These calculated values have been blurred a little, so none is exact

ZrO2 [P21/c], Cu_int [+1], monoclinic; approximate r2SCAN; long-range migration barrier (within the (1 0 0) plane): 1.06 eV
wurtzite BeO, nearest-neighbour configuration of one F atom in place of a host O atom and a single F atom replacing O; approximate HSE06 (remark: F_O–F_O(-3) may not be converged); -2/-3 ionization level above the VBM: 8.69 eV
HfZrO4 [Pc], nearest-neighbor pair of N at an O site and Mg on the Hf site, an ordered alloy; approximate HSE06; binding energy with the Fermi level at the conduction band's bottom: -0.57 eV
4H-SiC, carbon interstitial beside substitutional boron on the carbon sublattice; approximate HSE06 (remark: B_C–C_i(+3) has rearranged away from the named sites); binding energy (positive if they attract) (B_C(+1) + C_i(+2) → B_C–C_i(+3)): 5.63 eV
quartz-type GeO2, complex of Si at a Ge site and the Ge vacancy; approximate HSE06 (remark: Si_Ge–v_Ge(-4) may not be converged; Si_Ge–v_Ge can rearrange into a lower defect; v_Ge(-4) may not be converged; v_Ge can rearrange into a lower defect); binding energy (attraction positive) for Si_Ge(0) + v_Ge(-4) → Si_Ge–v_Ge(-4): -0.5 eV
rutile SnO2, Hf_Sn-V_Sn pair [-4]; approximate r2SCAN (remark: r2SCAN's barrier changed by -0.36 eV from the smaller supercell to the larger, so it may not be converged in the cell's size); rate-limiting migration barrier (along [0 0 1]): 3.48 eV
rhombohedral LaAlO3, Cu interstitial in charge state +2, unpaired electrons: 1; approximate HSE06; energy barrier for diffusion (excluding formation) (in all three dimensions): 2.32 eV
Ti, W_Ti bound to a nearest-neighbour Ti vacancy, hcp; approximate r2SCAN; migration energy (within the (0 0 1) plane): 0.52 eV
InGaAs2, interstitial Pt atoms with charge +1, ordered zinc-blende, unpaired electrons: 1; approximate HSE06 (remark: The search reached its limit of time before it had tried every likely hop, so a lower path is likelier than usual); rate-limiting migration barrier (at least along [1 -1 0]): 0.76 eV
polar orthorhombic HfO2, F atom occupying an O site next to a Ti_Hf substitution; approximate HSE06; 0/-1 level, VBM-referenced: 4.42 eV
θ-Al2O3, Mg_Al-H_i complex; approximate HSE06; complex binding energy, Mg_Al(-1) + H_i(-1) → Mg_Al–H_i(-2): -0.15 eV
litharge-type SnO, Y_Sn substitutional defect in the first coordination shell of substitutional Ga on the Sn site; approximate HSE06; binding energy (positive if they attract) (between neutral defects): 0.91 eV
hafnon, HfSiO4, complex of N in place of one O atom and Ti substituting for Hf; approximate HSE06; thermodynamic +1/0 level above the valence band: 1.8 eV
wurtzite ZnO, Cu on Zn's site next to S on O's site; approximate HSE06 (remark: Cu_Zn–S_O can rearrange into a lower defect); transition level above valence band (+1/0): -0.09 eV
diamond (C), aluminum substituting for carbon paired with a B_C substitution; approximate HSE06; binding energy of the -1 complex: -0.64 eV
bixbyite Y2O3, F_O with a neighbouring V_O in charge state +3; approximate HSE06 (remark: The guest and the vacancy have formal charges of one sign, so they may repel, and be kept together only by the definition); activation energy for migration (in all three dimensions): 0.93 eV